Machine-learning estimates, not calculations

Formula; Theory; Ideal work of separation [J/m²]
Mg2Sn (111) (Fm-3m) with a CsCl (110) (Pm-3m) overlayer; surrogate r²SCAN+rVV10; 0.47
ZrB2 (10-11) (P6/mmm) with a Ta5B6 (010) (Cmmm) overlayer; surrogate r²SCAN+rVV10; 5